Machine-learning estimates for known or invented materials (not first-principles results)

Q: What does ML-r²SCAN+rVV10 with HSE06 band edges give for a Te-on-Hg antisite defect in ordered Hg$_{0.5}$Zn$_{0.5}$Te (space group P3m1) (remark: further charges may be stable)?
A: The (+/0) thermodynamic transition level above the valence band edge is 0.18 eV.

Q: What does ML-HSE06 give for a N substitutional on Ge in Ca$_{3}$GeO (space group Pm$\bar{3}$m) (remark: further charges may be stable)?
A: The (+/0) thermodynamic transition level above the valence band edge is 0.32 eV.

Q: What does ML-DD-RSH-CAM give for a Si substitutional on N in zinc hafnium nitride (ZnHfN$_{2}$) (space group P6$_{3}$/mmc) (remark: further charges may be stable)?
A: The (+/0) thermodynamic transition level above the valence band edge is 1.49 eV.

Task: estimate the ML-HSE06 result for interstitial O in magnesium pyrovanadate (Mg$_{2}$V$_{2}$O$_{7}$) (space group P$\bar{3}$) (remark: further charges may be stable).
Answer: (+/0) thermodynamic transition level above the valence band edge 1.58 eV

Task: estimate the ML-HSE06 result for a Mo substitutional on vanadium in V$_{2}$O$_{9}$Se$_{2}$ (space group P2$_{1}$/c) (remark: further charges may be stable).
Answer: (+/0) thermodynamic transition level above the valence band edge 2.29 eV

Q: What does ML-r²SCAN+rVV10 with HSE06 band edges give for Sb on In's site in In3SbSe3S (space group I-42d) (remark: further charges may be stable)?
A: The (+/0) thermodynamic transition level above the valence band edge is 0.59 eV.

Q: What does ML-r²SCAN with HSE06 band edges give for In on Hg's site in InAgHgSeS4 (space group Pm) (remark: further charges may be stable)?
A: The (+/0) thermodynamic transition level above the valence band edge is 1.34 eV.

Q: What does ML-HSE06 give for an interstitial H atom in ordered In$_{0.75}$Al$_{0.25}$N (space group Cm) (remark: further charges may be stable)?
A: The (+/0) thermodynamic transition level above the valence band edge is 1.39 eV.

Q: What does ML-DD-RSH-CAM give for an O substitutional on Cl in beryllium chloride (BeCl$_{2}$) (space group Ibam) (remark: further charges may be stable)?
A: The (+/0) thermodynamic transition level above the valence band edge is 2.51 eV.

Q: What does ML-HSE06 give for a Li substitutional on Zn in ordered ZnTe$_{0.5}$Se$_{0.5}$ (space group P$\bar{4}$m2) (remark: further charges may be stable)?
A: The (+/0) thermodynamic transition level above the valence band edge is 0.01 eV.

Q: What does ML-HSE06 give for a Sn vacancy in intermetallic Sr$_{2}$Sn (space group Pnma) (remark: further charges may be stable)?
A: The (+/0) thermodynamic transition level above the valence band edge is 0.55 eV.

Q: What does ML-r²SCAN+rVV10 with HSE06 band edges give for a Mg substitutional on Cu in copper(II) chloride (CuCl$_{2}$) (space group Ibam) (remark: further charges may be stable)?
A: The (+/0) thermodynamic transition level above the valence band edge is 1.68 eV.